RuGa deposited on Ge(001) | ML-r2SCAN with HSE06 band edges (remark: this method failed a lab check) | barrier height ΦBn 0.65 eV
Ni2In on AlP(001) | ML-r2SCAN with HSE06 band edges (remark: this method failed a lab check) | barrier height ΦBn 0.77 eV
FeZn13 deposited on AlN(10-10) | ML-r2SCAN with HSE06 band edges (remark: this method failed a lab check) | barrier height ΦBn 2.79 eV
Zr2Si on AlGaAs2(001) | ML-r2SCAN with HSE06 band edges (remark: this method failed a lab check) | barrier height ΦBn 0.80 eV